bilayer BaI2 (group 166) / ML-r²SCAN+rVV10 (remark: this method failed a lab check) / interfacial work of separation 0.228 J m⁻²
bilayer As2S3 (group 2) / ML-r²SCAN+rVV10 (remark: this method failed a lab check) / interfacial work of separation 0.261 J m⁻²
ZnI<sub>2</sub> homobilayer / ML-r²SCAN+rVV10 (remark: this method failed a lab check) / interfacial work of separation 0.189 J m⁻²
bilayer AuTeCl / ML-r²SCAN+rVV10 (remark: this method failed a lab check) / interfacial work of separation 0.272 J m⁻²
bilayer ThTe2I2 / ML-r²SCAN+rVV10 (remark: this method failed a lab check) / interfacial work of separation 0.214 J m⁻²
SiTe<sub>2</sub> homobilayer / ML-r²SCAN+rVV10 (remark: this method failed a lab check) / interfacial work of separation 0.296 J m⁻²
LiBiO<sub>2</sub> homobilayer / ML-r²SCAN+rVV10 (remark: this method failed a lab check) / interfacial work of separation 0.352 J m⁻²
NaSbO<sub>2</sub> homobilayer / ML-r²SCAN+rVV10 (remark: this method failed a lab check) / interfacial work of separation 0.317 J m⁻²
LuOI homobilayer / ML-r²SCAN+rVV10 (remark: this method failed a lab check) / interfacial work of separation 0.265 J m⁻²
Sb<sub>2</sub>SeS<sub>2</sub> homobilayer / ML-r²SCAN+rVV10 (remark: this method failed a lab check) / interfacial work of separation 0.287 J m⁻²
bilayer NdGeI / ML-r²SCAN+rVV10 (remark: this method failed a lab check) / interfacial work of separation 0.253 J m⁻²
SbTe<sub>3</sub> homobilayer / ML-r²SCAN+rVV10 (remark: this method failed a lab check) / interfacial work of separation 0.400 J m⁻²
CdPb<sub>2</sub>O<sub>2</sub>Cl<sub>2</sub> homobilayer / ML-r²SCAN+rVV10 (remark: this method failed a lab check) / interfacial work of separation 0.358 J m⁻²
HfTiTe<sub>4</sub> homobilayer / ML-r²SCAN+rVV10 (remark: this method failed a lab check) / interfacial work of separation 0.338 J m⁻²
MnI<sub>2</sub> homobilayer / ML-r²SCAN+rVV10 (remark: this method failed a lab check) / interfacial work of separation 0.198 J m⁻²
bilayer Zr2GeAsTe2 / ML-r²SCAN+rVV10 (remark: this method failed a lab check) / interfacial work of separation 0.412 J m⁻²
SiAs<sub>2</sub> homobilayer / ML-r²SCAN+rVV10 (remark: this method failed a lab check) / interfacial work of separation 0.291 J m⁻²
TiTeSe<sub>4</sub> homobilayer / ML-r²SCAN+rVV10 (remark: this method failed a lab check) / interfacial work of separation 0.293 J m⁻²
bilayer SrPS3 / ML-r²SCAN+rVV10 (remark: this method failed a lab check) / interfacial work of separation 0.230 J m⁻²
MnSe homobilayer / ML-r²SCAN+rVV10 (remark: this method failed a lab check) / interfacial work of separation 0.350 J m⁻²
Nb<sub>2</sub>PtS<sub>6</sub> homobilayer / ML-r²SCAN+rVV10 (remark: this method failed a lab check) / interfacial work of separation 0.352 J m⁻²
KC<sub>2</sub>H<sub>3</sub>O<sub>3</sub> homobilayer / ML-r²SCAN+rVV10 (remark: this method failed a lab check) / interfacial work of separation 0.223 J m⁻²
bilayer Nb2CS2 / ML-r²SCAN+rVV10 (remark: this method failed a lab check) / interfacial work of separation 0.384 J m⁻²
bilayer BrTa / ML-r²SCAN+rVV10 (remark: this method failed a lab check) / interfacial work of separation 0.324 J m⁻²